Estimated by a model fitted to DFT

We ran ML-estimated r2SCAN+rVV10 on β-Ta2N(11-2-1)/TaN(11-20) [P-62m] and found that its work per unit area to separate the interface into two free surfaces is 4.05 J/m2.